According to ML-r2SCAN+D3, amorphous As<sub>27</sub>Ge<sub>22</sub>Sb<sub>51</sub> (remark: a learned potential made the glass) has a formation energy of 0.01 eV/atom. According to ML-r2SCAN+rVV10, R-3m PdCoO2(01-12) on P-62m Pt2Ge(10-10) (remark: this method failed a lab check) has an interfacial work of separation of 2.02 J m⁻².